Sc2BS (P63/mmc, No. 194), (0001) facet
functional: ML-RPBE
adsorption energy of H by RPBE: -0.98 eV

Ti3Co3O (C2/m), (021) surface
functional: an ML model of the study of adsorption in HSE06+D4 (starting from r²SCAN+rVV10's structures)
adsorption energy of S by HSE06+D4: -3.37 eV

Na2Sc2Te3S (R-3m), (11-20) surface
functional: an ML model of the study of adsorption in HSE06+D4 (starting from r²SCAN+rVV10's structures)
adsorption energy of CO by HSE06+D4: -0.68 eV

Ti3Pd (P21/m, No. 11), (001) facet
functional: an ML model of the study of adsorption in HSE06 (starting from r²SCAN+rVV10's structures)
adsorption energy of H by HSE06: -1.19 eV

Zr5S2N5 (C2/m), (101) surface
functional: an ML model of the study of adsorption in HSE06 (starting from r²SCAN's structures)
adsorption energy of S by HSE06: -1.22 eV

V8Pt (I4/mmm, No. 139), (001) facet
functional: ML-RPBE
adsorption energy of F by RPBE: -1.94 eV

Zr2IrAl8 (P4/mmm, No. 123), (104) facet
functional: an ML model of the study of adsorption in HSE06+D4 (starting from r²SCAN+rVV10's structures)
adsorption energy of COOH by HSE06+D4: -1.97 eV

Sr3Ga2 (C2/m), (100) surface
functional: ML-DFT-r2SCAN
adsorption energy of H by r2SCAN: -0.68 eV

Fe2Al7Si2 (P21/c, No. 14), (100) facet
functional: ML-DFT-r2SCAN
adsorption energy of F by r2SCAN: -2.05 eV

PrIrMg (Pnma), (101) surface
functional: ML-RPBE
adsorption energy of H by RPBE: -0.59 eV

Ni13Ir3O18 (P4/nmm, No. 129), (001) facet
functional: ML-RPBE
adsorption energy of H by RPBE: -0.75 eV

BaGaTe2 (I4/mcm, No. 140), (110) facet
functional: an ML model of the study of adsorption in HSE06 (starting from r²SCAN's structures)
adsorption energy of CO by HSE06: -0.27 eV

SiAs4Se8 (F-43m, No. 216), (100) facet
functional: ML-DFT-r2SCAN
adsorption energy of H by r2SCAN: 0.48 eV

tetrapalladium sulfide (Pd4S) (P-421c, No. 114), (102) facet
functional: ML-BEEF-vdW, on RPBE's structures
adsorption energy of H by BEEF-vdW: -0.39 eV

Ti5Pt3 (Cmmm, No. 65), (110) facet
functional: ML-RPBE
adsorption energy of COOH by RPBE: -2.13 eV

TbMo2B2 (I4/mmm, No. 139), (001) facet
functional: ML-RPBE
adsorption energy of OH by RPBE: -2.00 eV

Sc2Co3Ru (R-3m, No. 166), (11-20) facet
functional: ML-RPBE
adsorption energy of OH by RPBE: -1.66 eV

MnTiO4 (P4/m, No. 83), (101) facet
functional: an ML model of the study of adsorption in HSE06 (starting from r²SCAN's structures)
adsorption energy of F by HSE06: 1.22 eV

Hf3V2Ge3 (P63/mcm, No. 193), (0001) facet
functional: ML-DFT-r2SCAN
adsorption energy of F by r2SCAN: -2.94 eV

Fe6Co3Sb7Ge2 (P6mm, No. 183), (0001) facet
functional: ML-RPBE
adsorption energy of H by RPBE: -0.40 eV

La2Ni2N (Cmmm), (010) surface
functional: ML-RPBE
adsorption energy of N by RPBE: -0.55 eV

TiRh3Sn2 (P-6m2, No. 187), (0001) facet
functional: ML-RPBE
adsorption energy of CO by RPBE: -1.29 eV

NiIr (P63mc, No. 186), (10-10) facet
functional: ML-RPBE
adsorption energy of H by RPBE: -0.47 eV

ordered Sn0.25Ge0.5Si0.25 (I-42d, No. 122), (102) facet
functional: an ML model of the study of adsorption in HSE06 (starting from r²SCAN's structures)
adsorption energy of O by HSE06: -0.38 eV